Estimated by a model fitted to DFT

ML-estimated r2SCAN+rVV10 gives the interface between Pt3Sn(111) and polar orthorhombic hafnia-type ZrO2(110) (remark: this method failed a lab check: a work of adhesion's change between two substrates) a work of separation of 1.47 J/m².
ML-estimated r2SCAN+rVV10 predicts that Cmc21 Ca3Ti2O7(100) on a Fm-3m AgCl(100) substrate has a work of separation of 1.08 J/m².
ML-estimated r2SCAN+rVV10 gives the interface between K(110) and Re-terminated ReB2(0001) (remark: this method has passed no lab check, and failed one on pairs that react) a work of separation of 1.1 J/m².
ML-estimated r2SCAN+rVV10 gives P6/mmm TaB2(10-11) on a Fm-3m K2Pt(110) substrate (remark: this method failed a lab check: work of separation) a work of separation of 1.37 J/m².
ML-estimated r2SCAN+rVV10 gives Pm-3m Cu3Au(100) on a Pm-3m Ba3SnO(110) substrate a work of separation of 1.29 J/m².
ML-estimated r2SCAN+rVV10 predicts that P42/mnm SnO2(110) on a F-43m YNiSb(110) substrate has a work of separation of 1.77 J/m².
ML-estimated r2SCAN+rVV10 gives P63/mmc Zr(10-11) on a P21/m Pt6Si5(001) substrate a work of separation of 4.33 J/m².
ML-estimated r2SCAN+rVV10 gives R-3c Ti2O3(0001) on a P-3m1 Sc2C(0001) substrate a work of separation of 1.73 J/m².
ML-estimated r2SCAN+rVV10 gives Pnma ZrGe(001) on a Fm-3m Li2Te(111) substrate (remark: this method failed a lab check: work of separation) a work of separation of 0.81 J/m².
ML-estimated r2SCAN+rVV10 gives the interface between Sc(0001) and Hf-terminated SrHfO3(010) (remark: this method failed a lab check: a work of adhesion's change between two substrates) a work of separation of 1.81 J/m².
ML-estimated r2SCAN+rVV10 predicts that I-43m Pd16S7(110) on a Fm-3m SrCl2(110) substrate (remark: this method failed a lab check: work of separation) has a work of separation of 0.85 J/m².
ML-estimated r2SCAN+rVV10 predicts that P63/mmc Hf(0001) on Pm-3m NbIr3(111) has a work of separation of 5.42 J/m².
ML-estimated r2SCAN+rVV10 predicts that Pm-3m SmRh(100) on a Fm-3m Al(111) substrate has a work of separation of 4.19 J/m².
ML-estimated r2SCAN+rVV10 predicts that P4/mbm V3B2(100) on a Fm-3m NaBr(100) substrate (remark: this method failed a lab check: work of separation) has a work of separation of 0.97 J/m².
ML-estimated r2SCAN+rVV10 predicts that the interface between Sr(111) and HfN(110) (remark: this method has passed no lab check, and failed one on pairs that react) has a work of separation of 2.15 J/m².
ML-estimated r2SCAN+rVV10 predicts that the interface between Mg(0001) and SnO2(110) (remark: this method failed a lab check: a work of adhesion's change between two substrates) has a work of separation of 2.56 J/m².
ML-estimated r2SCAN+rVV10 predicts that P-421c Pd4S(110) on a P-3m1 Ge2As2Te5(0001) substrate (remark: this method failed a lab check: work of separation) has a work of separation of 1.96 J/m².
ML-estimated r2SCAN+rVV10 predicts that the interface between CuAu(101) and Ti5Si3(10−10) (remark: this method has passed no lab check, and failed one on pairs that react) has a work of separation of 3.44 J/m².
ML-estimated r2SCAN+rVV10 predicts that Pa-3 PdAs2(111) on a R3m MoS2(0001) substrate (remark: this method failed a lab check: work of separation) has a work of separation of 0.83 J/m².
ML-estimated r2SCAN+rVV10 gives P-3m1 MgO2H2(0001) on a R-3 La4Ti3O12(01-12) substrate a work of separation of 0.99 J/m².
ML-estimated r2SCAN+rVV10 gives Pm-3m AuZn(100) on a P6/mmm BaAg5(10-10) substrate a work of separation of 2.14 J/m².
ML-estimated r2SCAN+rVV10 predicts that I4/mmm WSi2(110) on P63/mmc Mg(0001) has a work of separation of 2.28 J/m².
ML-estimated r2SCAN+rVV10 gives I4/mmm Ba2ZnN2(110) on Pm-3m Sr3BiN(110) a work of separation of 0.72 J/m².
ML-estimated r2SCAN+rVV10 gives Fm-3m TaC(100) on R-3m MgCN2(01-12) (remark: this method failed a lab check: work of separation) a work of separation of 1.1 J/m².
ML-estimated r2SCAN+rVV10 gives Fd-3m LuRh2(110) on a Pm-3m HfRu(100) substrate a work of separation of 5.25 J/m².
ML-estimated r2SCAN+rVV10 gives Pm-3m YPt3(110) on a Fd-3m Mg2GeO4(110) substrate (remark: this method failed a lab check: work of separation) a work of separation of 2.45 J/m².
ML-estimated r2SCAN+rVV10 gives the interface between Pd(001) and C-terminated Ti3AlC(001) (remark: this method has passed no lab check, and failed one on pairs that react) a work of separation of 4.08 J/m².
ML-estimated r2SCAN+rVV10 gives Fd-3m HfW2(110) on a F-43m BP(110) substrate (remark: this method failed a lab check: work of separation) a work of separation of 4.29 J/m².
ML-estimated r2SCAN+rVV10 gives Pbam Y4C5(100) on a P63/mmc MoTe2(0001) substrate (remark: this method failed a lab check: work of separation) a work of separation of 0.93 J/m².
ML-estimated r2SCAN+rVV10 gives P6222 NbSi2(0001) on a R-3m PtTe(0001) substrate a work of separation of 1.39 J/m².
ML-estimated r2SCAN+rVV10 predicts that Pm-3m LaMg(110) on Fm-3m Ir(111) has a work of separation of 4.01 J/m².
ML-estimated r2SCAN+rVV10 gives Pnma Fe3C(110) on a Pbcn FeAl3Si2(110) substrate a work of separation of 3.05 J/m².